| Compound | Space group | Functional | K_0 [GPa] |
|---|---|---|---|
| YHf2NiCu2Ge3 | Amm2 | ML-r2SCAN | 137 |
| Gd2Ti3O9 | P-3c1 | ML-r2SCAN | 202 |